Values estimated by a neural network for possibly hypothetical materials (not calculations):

BaSr5Pt3 (P2/m) was studied in ML-DFT-r2SCAN, where its absorption of a small sphere in water (700 to 1350 nm) equals 7.53 μm²/μm³.

Within ML-DFT-r2SCAN, ZnAlSn2 (P4/mmm, no. 123) is found to have a width of hyperbolic range of 0.000 eV.